Formula & Theory & Remark & Result \\
\hline
Mg$_x$Zn$_{1-x}$O (x = 0.1875)/In$_x$Al$_{1-x}$N (x = 0.0625) interface grown on GaN(0001) & ML-HSE06 + spin-orbit coupling & this method failed a lab check & valence band offset (Mg$_{0.1875}$Zn$_{0.8125}$O relative to In$_{0.0625}$Al$_{0.9375}$N) 0.5 eV \\
In$_{0.25}$Ga$_{0.75}$P$_{0.9375}$Sb$_{0.0625}$/Hg$_x$Mg$_{1-x}$S (x = 0.3125) interface grown on Zn$_{0.875}$Cd$_{0.125}$Se(001) & ML-HSE06 + spin-orbit coupling & this method failed a lab check & valence band offset (In$_{0.25}$Ga$_{0.75}$P$_{0.9375}$Sb$_{0.0625}$ relative to Hg$_{0.3125}$Mg$_{0.6875}$S) 1.4 eV \\
Al0.875Ga0.125Sb/In0.125Ga0.875Sb on InAs0.9375Sb0.0625(110) & ML-HSE06 + spin-orbit coupling & this method failed a lab check & valence band offset (Al$_{0.875}$Ga$_{0.125}$Sb relative to In$_{0.125}$Ga$_{0.875}$Sb) -0.4 eV \\
MgTe/Hg$_x$Cd$_{1-x}$Te (x = 0.375) interface grown on Hg$_{0.3125}$Mg$_{0.6875}$Te(001) & ML-HSE06 + spin-orbit coupling & this method failed a lab check & valence band offset (MgTe relative to Hg$_{0.375}$Cd$_{0.625}$Te) -0.9 eV \\
CdS0.6875Te0.3125/In0.4375Al0.5625As0.5Sb0.5 on InP(110) & ML-HSE06 + spin-orbit coupling & this method failed a lab check & valence band offset (CdS$_{0.6875}$Te$_{0.3125}$ relative to In$_{0.4375}$Al$_{0.5625}$As$_{0.5}$Sb$_{0.5}$) -0.9 eV \\
GaAs$_{0.125}$P$_{0.4375}$Sb$_{0.4375}$/In$_x$Al$_{1-x}$P (x = 0.5) interface grown on GaAs(001) & ML-HSE06 + spin-orbit coupling & this method failed a lab check & valence band offset (GaAs$_{0.125}$P$_{0.4375}$Sb$_{0.4375}$ relative to In$_{0.5}$Al$_{0.5}$P) 1.1 eV \\
In$_x$Ga$_{1-x}$As (x = 0.75)/AlAs$_{1-x}$Sb$_x$ (x = 0.75) interface grown on InAs(001) & ML-HSE06 + spin-orbit coupling & this method failed a lab check & valence band offset (In$_{0.75}$Ga$_{0.25}$As relative to AlAs$_{0.25}$Sb$_{0.75}$) 0.0 eV \\
Ge/Hg$_{0.125}$Zn$_{0.125}$Mg$_{0.75}$S interface grown on InSb(001) & ML-HSE06 + spin-orbit coupling & this method failed a lab check & valence band offset (Ge relative to Hg$_{0.125}$Zn$_{0.125}$Mg$_{0.75}$S) 1.9 eV \\